This document contains no calculations or measurements, only machine-learned estimates of what each named method would give. Some random noise has been added.

Note on the NiAl(110)/TiO2-ended cubic perovskite-type SrTiO3(001) junction incorporating a sheet density of 6.6e14 B atoms per cm² (remark: not checked against measurements): relaxed separation energy per unit area with surrogate r2SCAN is 1.54 J/m2.
For the relaxed work of separation (impurity left on the energetically preferred surface) of Co(0001) on N-ended MoN(11-20) (δ-MoN structure) with 9.0 atoms of N per square nanometre between them (remark: not checked against measurements), surrogate r2SCAN yields about 0.80 J/m2.
According to surrogate r2SCAN, the film-substrate work of separation (including relaxation, with the impurity remaining on the surface where it is more stable) for the Ag(111)/C-ended tungsten carbide-type WC(0001) boundary decorated with a sheet density of 1.4e15 P atoms per cm² (remark: not checked against measurements) equals 0.5 J/m2.
The predicted relaxed work of adhesion for rock salt-type TiC(110) coated with NiAl(110), with S at 3/4 monolayer coverage at the boundary (remark: this method has passed no lab check, and failed one on pairs that react), using surrogate r2SCAN+rVV10, is 1.74 J/m².
If you need the interfacial work of separation for Ag(111) deposited over C impurities at 4.6e14 cm⁻² on YB6(111) (calcium hexaboride structure) (remark: not checked against measurements), surrogate r2SCAN gives 1.1 J/m².
